Machine-learning estimates for materials that may not exist

According to ML-r²SCAN, orthorhombic intermetallic Y₆Ga₂Al (space group Pnma) has a shear modulus G of 32 GPa.

According to ML-r²SCAN, a-SiTaYON (31.3 at.% Si, 5.3 at.% Ta, 1.5 at.% Y, 29.1 at.% O and 32.8 at.% N) (remark: a learned potential made the glass) has a static relative permittivity εr of 9.